{"formula": "stillwellite-type barium borophosphate", "xc": "ML-r2SCAN", "elastic constant (C44) [GPa]": 49}